# Output of a DFT surrogate for known or invented materials

amorphous Zr55Al45 oxynitride with 44% N / ML-r2SCAN+rVV10 (remark: a learned potential made the glass) / mass density: 4.64 g/cm^3
ThTa2O7 (C2/m, #12) / ML-HSE06 / ε_∞: 4.61
bilayer YNBr / ML-r2SCAN+rVV10 (remark: this method failed a lab check) / work of separation: 0.234 J m-2
B2Ge3 (Pbcn, #60), Ga(Ge) / ML-r2SCAN with HSE06 band edges (remark: further charges may be stable) / charge-state transition level (0/−) referenced to the VBM: 0.02 eV